Machine-learning estimates, not calculations

1. Fddd TiSi2(111) on Pm-3m TmIn3(110): ML-predicted r²SCAN+rVV10 ideal work of separation 1.95 J/m^2
2. P6222 NbGe2(0001) on P-3m1 CaMg2As2(0001): ML-predicted r²SCAN+rVV10 (remark: this method failed a lab check: work of separation) ideal work of separation 1.22 J/m^2
3. film of tetragonal zirconium silicate (110) on tetragonal magnesium fluoride (100): ML-predicted r²SCAN+rVV10 ideal work of separation 1.97 J/m^2
4. film of tungsten(100) (Pm-3n) on rhombohedral calcium cyanamide (01-12): ML-predicted r²SCAN+rVV10 (remark: this method failed a lab check: work of separation) ideal work of separation 1.43 J/m^2
5. film of trigonal magnesium iodide (0001) on monoclinic bismuth vanadate (010): ML-predicted r²SCAN+rVV10 ideal work of separation 0.25 J/m^2
6. film of cubic strontium fluoride (110) on tetragonal copper gallium diselenide (110): ML-predicted r²SCAN+rVV10 ideal work of separation 0.67 J/m^2
7. film of hexagonal YCu5(0001) on orthorhombic dysprosium chloride (010): ML-predicted r²SCAN+rVV10 (remark: this method failed a lab check: work of separation) ideal work of separation 0.88 J/m^2
8. film of tetragonal indium(101) on tetragonal Zr3Te(101): ML-predicted r²SCAN+rVV10 ideal work of separation 1.97 J/m^2